## ScMnCu2 (P4/mmm), (112) surface
ML-r2SCAN results
surface energy: 1.49 J/m2

## cubic Au4 Ba3 Sr1(211) surface (Im-3m)
ML-r2SCAN results
surface energy: 0.51 J/m2

## Bi8Rh8O27 (P-4m2), (113) surface
ML-r2SCAN results
surface energy: 1.14 J/m2

## Be2O(BrO3)2 (Pa-3), (111) surface
ML-r2SCAN results
surface energy: 0.22 J/m2

## CuAsInO6 (P-1), (111) surface
ML-r2SCAN+U+rVV10 results
surface energy: 0.90 J/m2

## NaYCd2Te2Se2 (P-3m1), (0001) surface
ML-r2SCAN+rVV10 results
surface energy: 0.44 J/m2

## hexagonal Bi3 Sb2(0001) surface (P63/mmc)
ML-r2SCAN+rVV10 results
surface energy: 0.30 J/m2

## BaAgAu2 (R-3m), (0001) surface
ML-r2SCAN results
surface energy: 0.66 J/m2

## orthorhombic Pr2 S2 Te1(111) surface (Pnma)
ML-r2SCAN results
surface energy: 0.60 J/m2

## monoclinic Bi2 F8 Rb1(11-2) surface (C2/m)
ML-r2SCAN results
surface energy: 0.24 J/m2

## Ba9Sr6Zr5Sc10O45 (P3m1), (0001) surface
ML-r2SCAN results
surface energy: 0.96 J/m2

## orthorhombic Al1 Cd1 Li1 Te3(111) surface (C222)
ML-r2SCAN+rVV10 results
surface energy: 0.45 J/m2